1. GaCu5B2 (Immm, orthorhombic), (110)-oriented surface: an ML model of the study of adsorption in HSE06 (starting from r2SCAN's structures) adsorption energy of H2O by HSE06 -0.42 eV
2. Fm-3m Al(111) on I-42d AgInTe2(001): ML-r2SCAN+rVV10 with HSE06 band edges (remark: this method failed a lab check) electron barrier 0.43 eV
3. orthorhombic Ba2ZnAs2 (010)/tetragonal Si3Ge (112) [diamond structure (110)] interface: ML-r2SCAN+rVV10 with HSE06 band edges valence offset (film less substrate) -0.35 eV
4. ZnIn2SiN4 (P21): ML-r2SCAN+D4 formation energy -0.51 eV per atom
5. Pb3GeO5 (P2_1, monoclinic), fluorine dopant on an oxygen site: ML-r2SCAN with HSE06 band edges (remark: further charges may be stable) transition level above valence band (+1/0) 3.09 eV
6. Au3AgBa4 (P-6m2, hexagonal): ML-r2SCAN shear modulus 11.4 GPa
7. iridium (111) coating on disilicon dinitride oxide (110) (sinoite structure): ML-r2SCAN+rVV10 with HSE06 band edges electron barrier 4.56 eV
8. Ni6Er3Si2 (Im-3m, cubic): ML-r2SCAN plasma frequency 1.84 eV
9. Nb2SiTe4 (P2_1/c, monoclinic), selenium dopant on a tellurium site: ML-r2SCAN+rVV10 with HSE06 band edges (remark: further charges may be stable) transition level above valence band (0/-1) 0.55 eV
10. MoSi2N4 (R3m, rhombohedral), oxygen dopant on a nitrogen site: an ML model of the study of a defect (r2SCAN+rVV10, against HSE06's band edges) (remark: further charges may be stable) defect's formation energy in mid-gap, under the growth that favours it 0.98 eV
11. Ga5CuO8 (F-43m, cubic): ML-r2SCAN+U (remark: without LO-TO splitting) highest zone-center phonon frequency 689 cm⁻¹
12. Fe3CuO6 (I4_1/amd, tetragonal), (001)-oriented surface: ML-r2SCAN ionization potential 5.96 eV
13. SrB2O4 (Pbcn, orthorhombic): ML-PBEsol formation energy -2.75 eV per atom
14. fcc silver (110) on top of cubic KHgF3 (100): ML-r2SCAN+rVV10 with HSE06 band edges (remark: this method failed a lab check) electron barrier 0.49 eV
15. Co2Tl5CaS4Cl3 (P2_1/c, monoclinic): ML-r2SCAN bulk modulus 24.2 GPa
16. C13H10O3S4 (P-1, triclinic): ML-r2SCAN predicted band gap 1.41 eV
17. Cd3Y (Pm-3m, cubic), (111)-oriented surface: ML-r2SCAN work function 3.74 eV
18. Gd4Si2O7Se3 (I4_1/amd, tetragonal): ML-r2SCAN predicted band gap 2.31 eV
19. GeWO5 (C2/m), W and Ge on each other's sites, charge: 0: ML-r2SCAN energy to exchange two nearby atoms 1.60 eV
20. Be2Pt3 (P-3m1, trigonal), (10-12)-oriented surface: ML-RPBE adsorption energy of N by RPBE 0.17 eV
21. pyrochlore Zr2Y2O7, yttrium vacancy diffusion, ion charge: 3, path: the easiest: ML-r2SCAN on a learned potential's paths migration barrier 2.41 eV
22. Rh4Si3 (Pnma, orthorhombic), (211)-oriented surface: ML-r2SCAN surface energy 1.81 J/m²
23. Cu2SiO3 (Cmcm, orthorhombic), (101)-oriented surface, from the bulk band edges: ML-r2SCAN ionization potential 5.49 eV
24. In3Cr2 (I4/mmm, tetragonal), (001)-oriented surface: ML-r2SCAN adsorption energy of O by r2SCAN 0.29 eV